Estimates from a network trained on simulations (not calculations).

* Li2Pd2Ge (#166): ML-DFT (r2SCAN) bulk modulus B_0 91 GPa
* Zn6Ga2Sn5Sb13As (P21): ML-r²SCAN and r²SCAN+rVV10 total (electronic + ionic) dielectric constant 16.8
* YSeO3(NO3) (#64): ML-r²SCAN and r²SCAN+rVV10 total (electronic + ionic) dielectric constant 7.0
* amorphous SiO2/HfO2 with a mixed-oxide dipole layer (50% Nb, 50% Ge): ML-DFT (r2SCAN) (remark: a learned potential made the glass; this method failed a lab check; the HfO2 is largely crystalline) ΔV_th -0.146 V